## SrGeO$_{3}$/K$_{0.5}$Ag$_{0.5}$TaO$_{3}$ heterojunction, strained to SrTiO$_{3}$ (001)
an ML model of a dielectric-dependent hybrid+SOC results
remark: this method failed a lab check
barrier height for holes going from SrGeO$_{3}$ to K$_{0.5}$Ag$_{0.5}$TaO$_{3}$: -0.10 eV

## tetragonal MgNiRu$_{4}$Ga$_{2}$ (P4/mmm)
ML-r2SCAN results
plasma frequency: 4.09 eV

## Si$_{0.887}$N$_{0.113}$:H glass (38 at.% H, mass density 1.848 g cm⁻³)
ML-r2SCAN results
remark: a learned potential made the glass
dielectric constant κ (static): 9.2

## β-Al0.5Ga1.5O3/β-Al1.25Ga0.75O3 on β-Al0.5Ga1.5O3(−201)
an ML model of a dielectric-dependent hybrid+SOC results
remark: this method failed a lab check
barrier height for holes going from β-Al$_{0.5}$Ga$_{1.5}$O$_{3}$ to β-Al$_{1.25}$Ga$_{0.75}$O$_{3}$: 0.26 eV